Properties predicted by machine learning for real and hypothetical materials:

ML-r²SCAN predicts that a-La0.55Sn0.45Ox (remark: a learned potential made the glass) has a static dielectric constant of 19.7.
ML-r²SCAN predicts that amorphous aluminum silicon oxynitride (Al0.52Si0.48O1.265N0.316) (remark: a learned potential made the glass) has a static dielectric constant of 7.08.
ML-r²SCAN predicts that amorphous titanium silicon oxynitride (Ti0.81Si0.19O0.8N0.8) (remark: a learned potential made the glass) has a static dielectric constant of 28.3.
ML-r²SCAN gives a-Se0.57Sb0.21As0.13Ge0.09 (remark: a learned potential made the glass) a static dielectric constant of 15.8.
ML-r²SCAN predicts that amorphous Ta75Te25 oxide (remark: a learned potential made the glass) has a static dielectric constant of 19.9.
ML-r²SCAN predicts that a-Zn0.7Al0.3Ox (remark: a learned potential made the glass) has a static dielectric constant of 10.8.
ML-r²SCAN predicts that a-Zn0.74Sn0.09Ga0.09Ti0.08Ox (remark: a learned potential made the glass) has a static dielectric constant of 14.1.
ML-r²SCAN predicts that a-La0.48Si0.3Y0.22Ox (remark: a learned potential made the glass) has a static dielectric constant of 17.5.
ML-r²SCAN predicts that a-Se0.57Ge0.29As0.14 (remark: a learned potential made the glass) has a static dielectric constant of 10.9.
ML-r²SCAN predicts that amorphous Ga47S29Se24 (remark: a learned potential made the glass) has a static dielectric constant of 11.8.
ML-r²SCAN predicts that a-Si0.52S0.23Te0.16In0.09 (remark: a learned potential made the glass) has a static dielectric constant of 13.6.
ML-r²SCAN predicts that a-Zn0.59W0.22In0.19Ox (remark: a learned potential made the glass) has a static dielectric constant of 14.6.
ML-r²SCAN gives amorphous Hf49Si42Zr9 oxide (remark: a learned potential made the glass) a static dielectric constant of 11.0.
ML-r²SCAN predicts that amorphous Ta50Ni50 oxide (remark: a learned potential made the glass) has a static dielectric constant of 16.4.
ML-r²SCAN gives a-Al0.61Si0.2B0.19Ox (remark: a learned potential made the glass) a static dielectric constant of 6.40.
ML-r²SCAN gives a-Sn0.84Ta0.16Ox (remark: a learned potential made the glass) a static dielectric constant of 15.3.
ML-r²SCAN predicts that amorphous Zr61Hf34Al5 oxide (remark: a learned potential made the glass) has a static dielectric constant of 21.7.
ML-r²SCAN gives a-Al0.7P0.13Si0.1B0.07Ox (remark: a learned potential made the glass) a static dielectric constant of 6.64.
ML-r²SCAN predicts that a-Al0.74Ti0.26Ox (remark: a learned potential made the glass) has a static dielectric constant of 12.6.
ML-r²SCAN predicts that amorphous Si60Ge33Nb7 oxide (remark: a learned potential made the glass) has a static dielectric constant of 4.72.
ML-r²SCAN gives a-Al0.59Si0.25Hf0.1Ti0.06Ox (remark: a learned potential made the glass) a static dielectric constant of 8.5.
ML-r²SCAN predicts that a-Sn0.48Ga0.35Zn0.17Ox (remark: a learned potential made the glass) has a static dielectric constant of 13.7.
ML-r²SCAN predicts that a-Zr0.84Sr0.1Si0.06Ox (remark: a learned potential made the glass) has a static dielectric constant of 21.0.
ML-r²SCAN predicts that a-HfTiZrOx (Hf:Ti:Zr = 62:31:7) (remark: a learned potential made the glass) has a static dielectric constant of 22.1.